Properties predicted by machine learning for materials that may not exist

ML-r2SCAN+rVV10 gives K3GdCl6 (R3, No. 146) a hole eff. mass of 11.9 m0.